Properties predicted by machine learning for materials that may not exist (not first-principles results):

[ML-r²SCAN + spin-orbit coupling] Cs2USe4 (C2/c): E_g (r2SCAN+SOC) = 0.4 eV
[ML-r²SCAN + spin-orbit coupling] BaPd(MoO3)2 (C2/c): E_g (r2SCAN+SOC) = 1.5 eV
[ML-r²SCAN + spin-orbit coupling] NaInSnSe4 (I-4): E_g (r2SCAN+SOC) = 2.0 eV
[ML-r²SCAN + spin-orbit coupling] LiBCl4 (P2_1/m): E_g (r2SCAN+SOC) = 6.5 eV
[ML-r²SCAN + spin-orbit coupling] Cs4BeF6 (Cm): E_g (r2SCAN+SOC) = 6.5 eV
[ML-r²SCAN + spin-orbit coupling] Y2O2(GeN2) (P-3m1): E_g (r2SCAN+SOC) = 3.1 eV
[ML-r²SCAN + spin-orbit coupling] Y3WO6 (R-3): E_g (r2SCAN+SOC) = 1.8 eV
[ML-r²SCAN + spin-orbit coupling] C18H16At2N2O10 (P-1): E_g (r2SCAN+SOC) = 2.3 eV
[ML-r²SCAN + spin-orbit coupling] BiScSiO5 (C2/c): E_g (r2SCAN+SOC) = 2.9 eV
[ML-r²SCAN + spin-orbit coupling] Na2CaCdSb2 (Pmc2_1): E_g (r2SCAN+SOC) = 0.5 eV
[ML-r²SCAN + spin-orbit coupling] Rb2NaAlF6 (R-3m): E_g (r2SCAN+SOC) = 8.1 eV
[ML-r²SCAN + spin-orbit coupling] Li2La2Sn3Sb2Se11 (R3m): E_g (r2SCAN+SOC) = 0.4 eV
[ML-r²SCAN + spin-orbit coupling] MgIn2P4 (I-42d): E_g (r2SCAN+SOC) = 1.3 eV
[ML-r²SCAN + spin-orbit coupling] Na4SrCaBr4Cl4 (Imm2): E_g (r2SCAN+SOC) = 5.4 eV
[ML-r²SCAN + spin-orbit coupling] Cs2PaSeI5 (I4mm): E_g (r2SCAN+SOC) = 1.5 eV
[ML-r²SCAN + spin-orbit coupling] Ba4Zn3HgP56 (P-1): E_g (r2SCAN+SOC) = 1.4 eV
[ML-r²SCAN + spin-orbit coupling] orthorhombic Cu2ZnSiS4: E_g (r2SCAN+SOC) = 1.8 eV
[ML-r²SCAN + spin-orbit coupling] N16H16CaO5S (Cmc2_1): E_g (r2SCAN+SOC) = 4.5 eV
[ML-r²SCAN + spin-orbit coupling] Ge2OS (P2_1/m): E_g (r2SCAN+SOC) = 1.5 eV
[ML-r²SCAN + spin-orbit coupling] Li6La4MgS10 (P31m): E_g (r2SCAN+SOC) = 2.6 eV
[ML-r²SCAN + spin-orbit coupling] AgCd2AlTe4 (I-42m): E_g (r2SCAN+SOC) = 1.3 eV
[ML-r²SCAN + spin-orbit coupling] K2SnTeO6 (P21/c): E_g (r2SCAN+SOC) = 1.6 eV
[ML-r²SCAN + spin-orbit coupling] La6LuZnCuTe12 (P2_1/c): E_g (r2SCAN+SOC) = 0.7 eV
[ML-r²SCAN + spin-orbit coupling] ZnIn2Te2S2 (P1): E_g (r2SCAN+SOC) = 1.3 eV